Estimated by a model fitted to DFT

Fm-3m LaP(100) on Pnma CuSbS2(001)
functional: ML-r2SCAN+rVV10
separation work: 0.9 J/m^2

antiperovskite potassium auride oxide (100)/tetragonal calcium molybdate (001)
functional: ML-r2SCAN+rVV10
separation work: 0.4 J/m^2